According to ML-r²SCAN+rVV10 with HSE06 band edges, cubic CdSe(110) covered by cubic Mg2Si(110) has a valence offset (film less substrate) of 1.56 eV.
At the ML-r²SCAN+rVV10 with HSE06 band edges level, Pna21 ZnGeN2(010) on P-3c1 Mg4Ta2O9(0001) shows a valence offset (film less substrate) of 1.67 eV.
According to ML-r²SCAN+rVV10 with HSE06 band edges, orthorhombic Ca2SiO4(010) covered by orthorhombic CaZrO3(001) has a valence offset (film less substrate) of 0.15 eV.
At the ML-r²SCAN+rVV10 with HSE06 band edges level, β-ThCl4(101) covered by tetragonal AlInAs2(100) [zincblende (110)] shows a valence offset (film less substrate) of 3.26 eV.
According to ML-r²SCAN+rVV10 with HSE06 band edges, cubic BaSnO3(100) covered by zircon TbVO4(100) (remark: 4f levels left out) has a valence offset (film less substrate) of -0.93 eV.
According to ML-r²SCAN+rVV10 with HSE06 band edges, B3 AlSb(100) covered by orthorhombic RuSb2(110) has a valence offset (film less substrate) of -0.06 eV.
At the ML-r²SCAN+rVV10 with HSE06 band edges level, cubic SrF2(110) covered by trigonal SrMg2As2(10-11) shows a valence offset (film less substrate) of 6.27 eV.
At the ML-r²SCAN+rVV10 with HSE06 band edges level, P-AuBr(001) covered by monoclinic Zn2V2O7(021) shows a valence offset (film less substrate) of -2.59 eV.
At the ML-r²SCAN+rVV10 with HSE06 band edges level, tetragonal PdS(001) covered by orthorhombic CsCuO(100) shows a valence offset (film less substrate) of 0.32 eV.
According to ML-r²SCAN+rVV10 with HSE06 band edges, tetragonal Ba2ZnN2(001) covered by tetragonal AlInAs2(100) [zincblende (110)] has a valence offset (film less substrate) of -0.87 eV.
At the ML-r²SCAN+rVV10 with HSE06 band edges level, cubic Rb2TeCl6(111) covered by hexagonal CdSe(0001)B shows a valence offset (film less substrate) of 1.56 eV.
At the ML-r²SCAN+rVV10 with HSE06 band edges level, trigonal SrSb2O6(10-12) covered by trigonal CaI2(0001) shows a valence offset (film less substrate) of 1.63 eV.